Surrogate-model predictions

Compound  Method  Remark  Work of separation [J/m²]
P63/mmc Be(0001) on Pm-3n V3Si(100)  surrogate r²SCAN+rVV10  -  3.4
P63/mmc Ti2AlN(0001) on P63/mmc Ru(10-10)  surrogate r²SCAN+rVV10  -  6.25
Ir(111) on TaN(110) (rock salt structure)  surrogate r²SCAN+rVV10  this method has passed no lab check, and failed one on pairs that react  4.54
Re(10-11) on top of NiWO4(120)  surrogate r²SCAN+rVV10  this method failed a lab check: work of separation  2.28
Fe2B(211) on top of ZnSnF6(11-20)  surrogate r²SCAN+rVV10  this method failed a lab check: work of separation  0.98
Ti2O3(0001) on top of AlPO4(0001)  surrogate r²SCAN+rVV10  this method failed a lab check: work of separation  2.74
β-W(110) on top of ScAl3(111)  surrogate r²SCAN+rVV10  -  3.99
Ti2AlN(0001) on top of La2O2Se(0001)  surrogate r²SCAN+rVV10  this method failed a lab check: work of separation  1.92
Ca(100) on top of Ge2ON2(110)  surrogate r²SCAN+rVV10  this method failed a lab check: work of separation  3.05
Pd3Sn(110) on top of Pt3Si(11-1)  surrogate r²SCAN+rVV10  -  3.23
NbO(110) on top of BaSnO3(100)  surrogate r²SCAN+rVV10  this method failed a lab check: work of separation  2.22
Y(0001)/SrVO3(110) interface  surrogate r²SCAN+rVV10  this method has passed no lab check, and failed one on pairs that react  2.71